These calculated values have been blurred a little, so none is exact

Zr migration by the vacancy mechanism in Ga2O3 [C2/m] (β-phase, on Ga's site, paired with a vacancy of Ga, charge -2) was studied in approximate DFT-r2SCAN (remark: r2SCAN's barrier changed by -0.36 eV from the smaller supercell to the larger, so it may not be converged in the cell's size), where its migration barrier along [0 1 0] equals 2.1 eV.
Vacancy-mediated magnesium diffusion on the aluminum sublattice in Al1 N1 [P63mc] (wurtzite, q=-4) was studied in approximate DFT-r2SCAN (remark: The guest and the vacancy have formal charges of one sign, so they may repel, and be kept together only by the definition), where its E_mig within the (0 0 1) plane equals 2.32 eV.
Titanium diffusing interstitially in F3 Y1 [Pnma] (orthorhombic, q=+2, unpaired electrons: 2) was studied in approximate DFT-HSE06, where its migration barrier along [0 1 0] equals 1.53 eV.
Helium diffusing interstitially in Se1 Zn1 [F-43m] (zinc-blende, q=0) was studied in approximate DFT-r2SCAN, where its E_m (3D) equals 1.16 eV.
Chlorine diffusing interstitially in Ge1 O2 [P3121] (α-quartz, q=+1) was studied in approximate DFT-r2SCAN, where its migration barrier along [0 0 1] equals 1.17 eV.
Within approximate DFT-HSE06, manganese diffusing interstitially in Li1 O3 Ta1 [R3c] (rhombohedral, q=+2, unpaired electrons: 5) is found to have an E_m (3D) of 2.62 eV.
Vacancy-mediated boron diffusion on the germanium sublattice in Ge [Fd-3m] (diamond-cubic, q=-2, unpaired electrons: 1) was studied in approximate DFT-HSE06 (remark: The search reached its limit of time before it had tried every likely hop, so a lower path is likelier than usual; At the lowest form or the saddle a carrier is only weakly bound, and spreads over much of the supercell), where its E_m (3D) equals 2.47 eV.
Sulfur diffusing interstitially in Al1 La1 O3 [R-3c] (rhombohedral, q=-2) was studied in approximate DFT-r2SCAN, where its E_m (3D) equals 2.92 eV.
Within approximate DFT-r2SCAN, antimony diffusing interstitially in O2 Zr1 [P21/c] (monoclinic, q=-1) is found to have an E_mig within the (1 0 0) plane of 1.37 eV.
Hafnium diffusing interstitially in O3 Sr1 Ti1 [I4/mcm] (tetragonal, q=+3, unpaired electrons: 1) was studied in approximate DFT-r2SCAN, where its E_m (3D) equals 2.83 eV.
Manganese diffusing interstitially in Si [Fd-3m] (diamond-cubic, q=+1, unpaired electrons: 4) was studied in approximate DFT-HSE06, where its E_m (3D) equals 0.48 eV.
Within approximate DFT-HSE06, La migration by the interstitial mechanism in In2O3 [Ia-3] (bixbyite, charge +3) is found to have an E_m (3D) of 2.59 eV.